Machine-learning estimates, not calculations

Within ML-r2SCAN+rVV10, a ZrNi3(10-10)/TiB2(10-11) junction is found to have a work of separation of 4.53 J/m^2.

Within ML-r2SCAN+rVV10, a NbAs(001)/HfN(100) junction is found to have a work of separation of 2.56 J/m^2.

a CdBr2(0001) [4H polytype]/BiCuS2(100) junction was studied in ML-r2SCAN+rVV10, where its work of separation equals 0.27 J/m^2.

a ZrTe2(0001)/Ti5Si4(001) junction was studied in ML-r2SCAN+rVV10, where its work of separation equals 1.35 J/m^2.

Pm-3m SrTl(111) on Cmc21 Ge2ON2(110) was studied in ML-r2SCAN+rVV10 (remark: this method failed a lab check: work of separation), where its work of separation equals 2.69 J/m^2.

an YScO3(100)/Li2S(110) junction was studied in ML-r2SCAN+rVV10, where its work of separation equals 1.24 J/m^2.

a CuTe(001)/SnS2(0001) junction was studied in ML-r2SCAN+rVV10 (remark: this method failed a lab check: work of separation), where its work of separation equals 0.27 J/m^2.

rutile-type TiO2(101) with an Y(0001) overlayer was studied in ML-r2SCAN+rVV10 (remark: this method failed a lab check: a work of adhesion's change between two substrates), where its work of separation equals 3.13 J/m^2.

a HoTl(111)/TiGa3(001) junction was studied in ML-r2SCAN+rVV10, where its work of separation equals 2.24 J/m^2.

a CoGa3(100)/TaN(10-10) [P-6m2] junction was studied in ML-r2SCAN+rVV10, where its work of separation equals 1.75 J/m^2.

Cmcm ScGe2(010) on Immm RbO(011) was studied in ML-r2SCAN+rVV10 (remark: this method failed a lab check: work of separation), where its work of separation equals 0.53 J/m^2.

Within ML-r2SCAN+rVV10, P6/mmm NbB2(10-11) on Fm-3m LaP(100) (remark: this method failed a lab check: work of separation) is found to have a work of separation of 1.98 J/m^2.

Zr-terminated SrZrO3(010) with a Sr(111) overlayer was studied in ML-r2SCAN+rVV10 (remark: this method failed a lab check: a work of adhesion's change between two substrates), where its work of separation equals 1.16 J/m^2.

Within ML-r2SCAN+rVV10, a PtSi(011)/Mo2B(101) junction is found to have a work of separation of 3.61 J/m^2.

Within ML-r2SCAN+rVV10, a LaPt2(110)/TlCl(110) junction (remark: this method failed a lab check: work of separation) is found to have a work of separation of 1.38 J/m^2.

Within ML-r2SCAN+rVV10, a MnPd(101)/MoO3(100) junction (remark: this method failed a lab check: work of separation) is found to have a work of separation of 1.82 J/m^2.

Within ML-r2SCAN+rVV10, Pa-3 PdAs2(111) on P6/mmm NdGa2(0001) is found to have a work of separation of 3.3 J/m^2.

Within ML-r2SCAN+rVV10, a LaMg(110)/LaRhO3(100) junction (remark: this method failed a lab check: work of separation) is found to have a work of separation of 4.53 J/m^2.

a MnTe(0001)/rhombohedral MoS2(0001) junction was studied in ML-r2SCAN+rVV10, where its work of separation equals 0.22 J/m^2.

Within ML-r2SCAN+rVV10, a LaCu2(0001)/Ho(10-10) junction is found to have a work of separation of 2.93 J/m^2.

a Pd(110)/RbBr(110) junction was studied in ML-r2SCAN+rVV10 (remark: this method failed a lab check: work of separation), where its work of separation equals 0.71 J/m^2.

a SrSn(001)/tetragonal YSi2(101) junction was studied in ML-r2SCAN+rVV10, where its work of separation equals 1.14 J/m^2.

Within ML-r2SCAN+rVV10, a TbMg(110)/Y2BiO2(103) junction is found to have a work of separation of 1.62 J/m^2.

Within ML-r2SCAN+rVV10, Pm-3n Nb3Pt(100) on Pm-3m ScAl3(100) is found to have a work of separation of 3.79 J/m^2.